Approximate values from a learned model for materials that may not exist

Y2Mo3Si4 (space group No. 62) by ML-DFT-r2SCAN → elastic constant C11 308 GPa
SnNa2CrN4 (space group No. 31) by ML-DFT-r2SCAN → elastic constant C11 157 GPa
KSc2Ti6C8 (space group Cmmm) by ML-DFT-r2SCAN → elastic constant C11 339 GPa
CdIrCl6 (space group No. 149) by ML-DFT-r2SCAN → elastic constant C11 38 GPa
Al2NiRh3 (space group R-3m) by ML-DFT-r2SCAN → elastic constant C11 349 GPa
IrHg4 (space group Im-3m) by ML-DFT-r2SCAN → elastic constant C11 126 GPa
ordered Hg0.2Zn0.8Se (space group No. 160) by ML-r²SCAN+rVV10 → elastic constant C11 101 GPa
MgNiAl2 (space group No. 225) by ML-DFT-r2SCAN → elastic constant C11 137 GPa
Ca3Zr3Ta2As4O24 (space group No. 25) by ML-DFT-r2SCAN → elastic constant C11 251 GPa
Ba3Ag2Si2 (space group No. 12) by ML-DFT-r2SCAN → elastic constant C11 51 GPa
Na3Se (space group No. 123) by ML-DFT-r2SCAN → elastic constant C11 30 GPa
Fe4PtZn (space group No. 65) by ML-DFT-r2SCAN → elastic constant C11 229 GPa
IrIn2 (space group Cmcm) by ML-DFT-r2SCAN → elastic constant C11 212 GPa
Rb2S2 (space group P-62m) by ML-r²SCAN+rVV10 → elastic constant C11 33 GPa
Sc7Ga2Fe3Si21Ni7Pd7 (space group No. 12) by ML-DFT-r2SCAN → elastic constant C11 259 GPa
Co3Cr4(AsO4)6 (space group No. 2) by ML-r²SCAN+U → elastic constant C11 245 GPa
BaNa2NO3F3 (space group No. 1) by ML-r²SCAN+rVV10 → elastic constant C11 69 GPa
RuIr2Si3 (space group No. 65) by ML-DFT-r2SCAN → elastic constant C11 449 GPa
Ba11Ni2OF25 (space group No. 38) by ML-r²SCAN+U → elastic constant C11 92 GPa
Zn2FeRu3 (space group P4/mmm) by ML-DFT-r2SCAN → elastic constant C11 300 GPa
Y3Mg2CrSe8 (space group P-1) by ML-DFT-r2SCAN → elastic constant C11 92 GPa
Sc8In7BiSb (space group No. 12) by ML-DFT-r2SCAN → elastic constant C11 117 GPa
NbSi6Bi2Ru3O11 (space group No. 11) by ML-r²SCAN+rVV10 → elastic constant C11 217 GPa
Bi4As2Se3 (space group No. 164) by ML-DFT-r2SCAN → elastic constant C11 92 GPa
HfNb2Bi (space group No. 63) by ML-DFT-r2SCAN → elastic constant C11 163 GPa
BaLaHg2S5 (space group P4/mmm) by ML-r²SCAN+rVV10 → elastic constant C11 97 GPa
HfMn2Si2 (space group No. 57) by ML-DFT-r2SCAN → elastic constant C11 274 GPa
Ta4C5 (space group No. 87) by ML-DFT-r2SCAN → elastic constant C11 533 GPa
Ca2Ni8As (space group No. 229) by ML-DFT-r2SCAN → elastic constant C11 190 GPa
Ca3NiGa3Sn2 (space group No. 189) by ML-DFT-r2SCAN → elastic constant C11 91 GPa
Sb2AlSi (space group No. 225) by ML-DFT-r2SCAN → elastic constant C11 101 GPa
Sc4OsRh2 (space group No. 71) by ML-DFT-r2SCAN → elastic constant C11 188 GPa